Machine-learning estimates, not calculations

crystal	method	remark	work of separation [J/m^2]
cubic barium selenide (100)/silica(001) (I-42d) interface	surrogate r²SCAN+rVV10	-	2
C15 YPt$_{2}$(100)/hexagonal gallium nitride (11-20) interface	surrogate r²SCAN+rVV10	this method failed a lab check: work of separation	2.5
hexagonal carbon(0001)/hexagonal aluminum diboride (10-11) interface	surrogate r²SCAN+rVV10	-	0.4
cubic silver oxide (110)/cubic barium sulfide (100) interface	surrogate r²SCAN+rVV10	-	1.2